{"compound": "Sr2InSn3", "space_group": "Pmm2", "method": "ML-r2SCAN", "formation energy per atom [eV atom⁻¹]": -0.51}
{"compound": "AgPt2", "space_group": "C2/m", "method": "ML-r2SCAN", "plasma energy [eV]": 5.17}
{"compound": "NbNi2", "space_group": "Fd-3m", "system": "(331) surface", "method": "ML-r2SCAN+rVV10", "surface energy per unit area [J/m²]": 2.94}
{"compound": "Mg30CoVO32", "space_group": "P-1", "method": "ML-r2SCAN+U and HSE06", "static k value": 9.9}
{"compound": "interface of In0.0625Al0.25Ga0.6875As with Si1−xGex (x = 0.375) on a (110) GaAs substrate", "method": "ML-HSE06 + spin-orbit coupling", "remark": "this method failed a lab check", "conduction band lineup (second layer measured from the first layer) [eV]": -0.33}
{"compound": "(SF3)(BF4)", "space_group": "I23", "system": "(110) surface", "method": "ML-r2SCAN+rVV10", "surface energy per unit area [J/m²]": 0.10}
{"compound": "TiN(001) on BaF2(110) (fluorite structure)", "method": "ML-r2SCAN+rVV10 with HSE06 band edges", "Schottky barrier height for electrons [eV]": 1.92}
{"compound": "zirconium(0001) on a Ca-ended calcium zirconate (010) substrate", "method": "ML-r2SCAN+rVV10", "remark": "this method failed a lab check", "interfacial work of separation [J/m²]": 1.71}
{"compound": "Si0.44Mg0.37Ca0.12B0.07O1.019N0.304 glass", "method": "ML-r2SCAN+rVV10", "remark": "a learned potential made the glass", "elastic modulus [GPa]": 107}
{"compound": "La5Yb3Sn", "space_group": "Cm", "system": "(010) surface", "method": "ML-r2SCAN", "electron work function [eV]": 2.94}
{"compound": "interface of Al0.5625Ga0.4375As0.6875Sb0.3125 with In0.3125Al0.125Ga0.5625As on a (001) Zn0.375Cd0.625Se substrate", "method": "ML-HSE06 + spin-orbit coupling", "remark": "this method failed a lab check", "conduction band lineup (second layer measured from the first layer) [eV]": -0.69}
{"compound": "tetragonal pentaniobium trisilicide (110)/rhombohedral Bi2GeTe4(0001) Schottky contact", "method": "ML-r2SCAN+rVV10 with HSE06 band edges", "remark": "this method failed a lab check", "Schottky barrier height for electrons [eV]": -0.25}
{"compound": "interface of AlxGa1−xP (x = 0.25) with gallium phosphide on a (001) GaAs substrate", "method": "ML-HSE06 + spin-orbit coupling", "remark": "this method failed a lab check", "conduction band lineup (second layer measured from the first layer) [eV]": 0.04}
{"compound": "LiBiSe2", "space_group": "R-3m", "system": "interstitial H atom", "method": "ML-r2SCAN with HSE06 band edges", "remark": "further charges may be stable", "(+1/0) donor level above the valence band [eV]": 1.38}
{"compound": "amorphous Mg16Si50As34", "method": "ML-r2SCAN+rVV10", "remark": "a learned potential made the glass", "elastic modulus [GPa]": 71}
{"compound": "GePS3Cl", "space_group": "P-3", "method": "ML-HSE06+D3", "formation energy per atom [eV atom⁻¹]": -0.44}
{"compound": "Mo3Os/SiGe(110) metal-semiconductor junction", "method": "ML-r2SCAN", "specific interfacial energy [J/m²]": 0.89}
{"compound": "CdMgTeSe", "space_group": "R32", "system": "at a temperature of 300 K", "method": "ML-r2SCAN+rVV10", "phonon thermal conductivity of the isotopically pure crystal [W m-1 K-1]": 2.20}
{"compound": "Zr2Si", "space_group": "I4/mcm", "system": "(100) surface", "method": "ML-r2SCAN", "electron work function [eV]": 3.57}
{"compound": "La6TaGa4Ni7", "space_group": "Pmm2", "method": "ML-r2SCAN", "bulk modulus B_0 [GPa]": 76}
{"compound": "Tl2Sn3I8", "space_group": "C2/m", "method": "ML-r2SCAN+D4", "formation energy per atom [eV atom⁻¹]": -0.57}
{"compound": "tetragonal hafnium oxide (100)/perovskite SrBiO3(10-1) stack", "method": "ML-r2SCAN+rVV10", "remark": "this method failed a lab check", "interfacial work of separation [J/m²]": 2.09}
{"compound": "interface of InxAl1−xAs (x = 0.8125) with In0.0625Ga0.9375As0.6875Sb0.3125 on a (001) In0.1875Al0.8125As substrate", "method": "ML-HSE06 + spin-orbit coupling", "remark": "this method failed a lab check", "conduction band lineup (second layer measured from the first layer) [eV]": 0.29}
{"compound": "Ba2P2S6", "space_group": "P2_1/c", "system": "As atom occupying a S lattice site, at the defect's most favorable μ limit", "method": "ML-r2SCAN+rVV10 with HSE06 band edges", "remark": "further charges may be stable", "defect formation energy at mid-gap [eV]": 1.24}